Crystal & Symmetry & System & Method & Result \\
\hline
KAu3Tl4 & P4/mmm & - & ML-r2SCAN & Young's modulus of elasticity 24.8 GPa \\
cobalt orthovanadate & Cmce & neutral cobalt vacancy, cobalt chemical potential at its upper limit & ML-r2SCAN & unrelaxed E$_{form}$ 4.10 eV \\